* Ca5Pb3Hf8O24 [Pmc21]: ML-r2SCAN magnetic moment 0.000 μB/atom
* Ag4Be8Sn3O16 [P-3m1], neutral point defect Va_O: ML-HSE06 M_tot(with vacancy) − M_tot(pristine) 0.000 μB
* Ba2InRuO6 [Fm-3m]: ML-r2SCAN separation of the two highest valence bands in the VBM spin channel 0.206 eV
* Pb16Zr12Ti3IrO48 [P1]: ML-r2SCAN crystallographic density Dx 8.00 g/cc